Machine-learning estimates, not calculations

Formula; Method; Remark; Work per unit area to separate the interface into two free surfaces [J/m²]
HfRu (110) deposited on lanthanum gallate (100); ML-predicted r2SCAN+rVV10; this method failed a lab check: work of separation; 2.77
magnesium scandium sulfide (100) deposited on zinc monoarsenide (100); ML-predicted r2SCAN+rVV10; -; 1.14